Machine-learning estimates, not calculations

[estimated r2SCAN+rVV10] Ta(110) on Ta2C(01−11) (anti-CdI2 structure) (remark: this method has passed no lab check, and failed one on pairs that react): work of separation = 4.5 J/m2
[estimated r2SCAN+rVV10] Nb2Se3(10-1)/polar orthorhombic zirconia(100) stack (remark: this method failed a lab check: work of separation): work of separation = 0.39 J/m2
[estimated r2SCAN+rVV10] dinickel boride (211)/strontium oxide (100) stack (remark: this method failed a lab check: work of separation): work of separation = 1.06 J/m2
[estimated r2SCAN+rVV10] tungsten diboride (0001)/Sc5Si3(0001) stack: work of separation = 4.15 J/m2
[estimated r2SCAN+rVV10] germanium(111)/scandium aluminate (001) stack: work of separation = 1.18 J/m2
[estimated r2SCAN+rVV10] Pt3Si(10-1)/lanthanum copper oxysulfide (102) stack (remark: this method failed a lab check: work of separation): work of separation = 1.56 J/m2
[estimated r2SCAN+rVV10] calcium(111)/strontium orthotitanate (110) stack (remark: this method failed a lab check: work of separation): work of separation = 1.3 J/m2
[estimated r2SCAN+rVV10] tantalum dioxide (100)/silver gallium telluride (101) stack (remark: this method failed a lab check: work of separation): work of separation = 0.43 J/m2
[estimated r2SCAN+rVV10] I4/mmm Y2BiO2(101) on Fm-3m Au(100): work of separation = 1.4 J/m2
[estimated r2SCAN+rVV10] Fm-3m Au(111) on P-3m1 TiSe2(0001): work of separation = 0.86 J/m2
[estimated r2SCAN+rVV10] SiGe(110)/calcium zirconate (001) stack: work of separation = 1.79 J/m2
[estimated r2SCAN+rVV10] P3121 IrGe4(10-11) on I-42m Cu2CdSiTe4(001) (remark: this method failed a lab check: work of separation): work of separation = 0.78 J/m2
[estimated r2SCAN+rVV10] P6422 TaSi2(0001) on Pm-3m VTc(111): work of separation = 4.83 J/m2
[estimated r2SCAN+rVV10] bismuth metasilicate (110)/lanthanum ferrite (100) stack: work of separation = 1.58 J/m2
[estimated r2SCAN+rVV10] iron(110)/samarium oxysulfide (0001) stack (remark: this method failed a lab check: work of separation): work of separation = 1.88 J/m2
[estimated r2SCAN+rVV10] R-3m Bi2Te2S(0001) on F-43m GaSb(111)A: work of separation = 0.4 J/m2
[estimated r2SCAN+rVV10] Ti3AlC(100)/scandium nitride (100) stack (remark: this method failed a lab check: work of separation): work of separation = 2.17 J/m2
[estimated r2SCAN+rVV10] tungsten carbide (10-10)/nickel antimonide (10-10) stack: work of separation = 1.41 J/m2
[estimated r2SCAN+rVV10] YMg(110)/diplatinum silicide (100) stack: work of separation = 3.27 J/m2
[estimated r2SCAN+rVV10] hexagonal cadmium selenide (11-20)/calcium molybdate (112) stack: work of separation = 0.57 J/m2
[estimated r2SCAN+rVV10] tungsten disilicide (110)/cadmium diarsenide (100) stack (remark: this method failed a lab check: work of separation): work of separation = 1.68 J/m2
[estimated r2SCAN+rVV10] Pd7Se4(010)/chromium tetraboride (001) stack: work of separation = 3.06 J/m2
[estimated r2SCAN+rVV10] TiRu(100)/Ti2GaN(10-10) stack: work of separation = 2.64 J/m2
[estimated r2SCAN+rVV10] Fddd TiGe2(010) on P-3m1 BaMg2Bi2(0001) (remark: this method failed a lab check: work of separation): work of separation = 1.25 J/m2
[estimated r2SCAN+rVV10] V2B3(010)/lanthanum oxyselenide (0001) stack (remark: this method failed a lab check: work of separation): work of separation = 1.76 J/m2
[estimated r2SCAN+rVV10] CuAu(001)/TiAlN2(110) [rock salt (100)] stack: work of separation = 2.61 J/m2
[estimated r2SCAN+rVV10] tantalum disilicide (0001)/strontium fluoride (111) stack (remark: this method failed a lab check: work of separation): work of separation = 0.78 J/m2
[estimated r2SCAN+rVV10] barium tungstate (001)/MgBe2N2(10-11) stack: work of separation = 0.66 J/m2
[estimated r2SCAN+rVV10] R-3m HgIn(01-12) on Cmce LaOS(201) (remark: this method failed a lab check: work of separation): work of separation = 0.68 J/m2
[estimated r2SCAN+rVV10] α-W(111)/YCo5(0001) stack: work of separation = 5 J/m2
[estimated r2SCAN+rVV10] W(110) on Ti-ended Ti5Si3(10−11) (Mn5Si3 structure) (remark: this method has passed no lab check, and failed one on pairs that react): work of separation = 4.18 J/m2
[estimated r2SCAN+rVV10] Fd-3m ZrMo2(100) on Pnma ZrPtGe(100): work of separation = 4.05 J/m2